Output of a DFT surrogate for materials that may not exist (not first-principles results)

We ran ML-r2SCAN meta-GGA on HfMgO4 (P2/c, monoclinic) and found that its modulus of rigidity (G) is 76 GPa.
We ran ML-r2SCAN+rVV10 on NbO(100) deposited on hexagonal ZnS(0001)A [4H polytype] (remark: this method failed a lab check) and found that its work of separation is 2.09 J/m².